{"compound": "ScYO2Se", "space_group": "P4mm", "method": "ML-r²SCAN", "largest clamped film e31f [C/m²]": 0.39}
{"compound": "Ca2Fe2C5O15", "space_group": "P1", "method": "ML-r²SCAN", "largest clamped film e31f [C/m²]": 0.70}
{"compound": "Ni2ZrMgSb2", "space_group": "I-42d", "method": "ML-r²SCAN", "largest clamped film e31f [C/m²]": 0.133}
{"compound": "Ga5La3GeO14", "space_group": "Cc", "method": "ML-r²SCAN", "largest clamped film e31f [C/m²]": 1.25}